Surrogate-model predictions

monoclinic HfO2 [P21/c], Ni on Hf's site next to W on Hf's site by estimated HSE06 hybrid DFT -> binding energy of the complex (n-type limit, EF = Ec, isolated defects minus complex) -0.56 eV
4H-SiC [P6₃mc], Cl_{C}-Ti_{Si} pair by ML-HSE06 hybrid DFT (remark: shallow levels aren't counted) -> (+2/+1) double donor level above the valence band 2.09 eV